Estimates, from a fitted model

Each compound, then its ML-estimated thermal conductivity [W/mK]
Nb2CuSe6: 3.04
Nd2C2O7 [C2/m]: 1.60
Sm3Fe5O12: 4.81
Cd0.07Hg0.93Te: 1.06
KAg5Te3: 0.210
YbAg(CS3)2: 1.46
LiNdOSe: 3.15
ZnSnP0.66As1.34: 2.91
BaBeBi [P4/nmm]: 2.11
SrO3: 1.72
CoTi2S5: 2.13
Zn0.99Be0.01Se: 10.7
KCaF3 [Pm-3m]: 4.36
Y0.8Dy0.2PdSb: 1.69
Cu3NbS3.67Se0.33: 3.11
Li2ZrSeO6: 3.56
BaTiGa2S6: 0.81
Ca3Pr8Ir5O25: 2.20
NiV2Te4: 1.67
SrCd2Bi2 [P-3m1]: 1.28
Li2ZrSO6: 3.14
Y6FeP2: 1.99
Gd3AgGeS7: 0.91
Gd2CoAsO7: 2.85